Rough figures, taken from calculations and perturbed at random.

Here the ΔE<sub>seg</sub> (bulk Si → interface) for Se substituting for Ge or Si at the Si<sub>0.75</sub>Ge<sub>0.25</sub>/Si(110) heterointerface (0.6×10¹⁴ cm⁻²) (remark: the alloy is an ordered stand-in) is given by approximate r2SCAN meta-GGA as about -0.02 eV.
At the approximate r2SCAN meta-GGA level, the segregation energy from bulk In<sub>0.25</sub>Ga<sub>0.75</sub>N for interfacial N-site Bi in the In<sub>0.25</sub>Ga<sub>0.75</sub>N/GaN(0001) heterostructure (2.85×10¹⁴ cm⁻²) is about -0.06 eV.
For N in place of As or P at the interface of In0.5Ga0.5P on GaAs(001) (1.56×10¹⁴ per cm²), the segregation energy from bulk In<sub>0.5</sub>Ga<sub>0.5</sub>P at the approximate HSE06 hybrid DFT level of theory is -0.1 eV.
For the segregation energy from bulk GaN of interstitial H at the In<sub>0.25</sub>Ga<sub>0.75</sub>N/GaN(0001) interface (2.85×10¹⁴ cm⁻²), approximate r2SCAN meta-GGA yields -0.61 eV.
For Sn in place of Al or Ga at the interface of AlN on GaN(0001) (2.85×10¹⁴ per cm²), approximate HSE06 hybrid DFT gives the segregation energy from bulk AlN as about -0.25 eV.
In approximate r2SCAN meta-GGA, the segregation energy from bulk In<sub>0.5</sub>Ga<sub>0.5</sub>As associated with Bi in place of As or P at the interface of In0.5Ga0.5As on InP(001) (0.72×10¹⁴ per cm²) is about 0.12 eV.
The approximate HSE06 hybrid DFT result for the segregation energy from bulk In<sub>0.25</sub>Ga<sub>0.75</sub>N of Zn in place of Ga or In at the interface of In0.25Ga0.75N on GaN(0001) (2.85×10¹⁴ per cm²) is about 0.02 eV.
Density functional theory with approximate HSE06 hybrid DFT puts the ΔE<sub>seg</sub> (bulk Si → interface) for Mg_Ge or Mg_Si at the Ge/Si(111) interface (1.95×10¹⁴ cm⁻²) at about -0.97 eV.
Turning to interfacial Cd occupying Al or Ga lattice sites in the AlN/GaN(0001) heterostructure (2.85×10¹⁴ cm⁻²), the approximate HSE06 hybrid DFT segregation energy from bulk AlN amounts to about -0.1 eV.
The approximate r2SCAN meta-GGA data give the segregation energy from bulk GaAs for Sc in place of Al or Ga at the interface of AlAs on GaAs(001) (1.56×10¹⁴ per cm²) as about -0.1 eV.
Evaluating the segregation energy from bulk Si<sub>0.75</sub>Ge<sub>0.25</sub> for Pb in place of Ge or Si at the interface of Si0.75Ge0.25 on Si(001) (0.84×10¹⁴ per cm²) (remark: the alloy is an ordered stand-in) with approximate r2SCAN meta-GGA gives about -0.01 eV.
System: the Li interstitial at the interface between GaP and the Si(001) substrate (1.69×10¹⁴ cm⁻²); functional: approximate r2SCAN meta-GGA; ΔE<sub>seg</sub> (bulk Si → interface): about 0.0 eV.
Based on approximate r2SCAN meta-GGA, the ΔE<sub>seg</sub> (bulk Si → interface) for Zn substituting for Ge or Si at the Si<sub>0.5</sub>Ge<sub>0.5</sub>/Si(111) heterointerface (1.95×10¹⁴ cm⁻²) (remark: the alloy is an ordered stand-in) is estimated at -0.47 eV.
Here the ΔE<sub>seg</sub> (bulk Si → interface) for Sn_Ge or Sn_Si at the Ge/Si(110) interface (0.8×10¹⁴ cm⁻²) is given by approximate r2SCAN meta-GGA as about 0.04 eV.
As for the Li interstitial at the interface between GaP and the Si(001) substrate (0.84×10¹⁴ cm⁻²), the segregation energy from bulk GaP with approximate r2SCAN meta-GGA comes out at -0.34 eV.
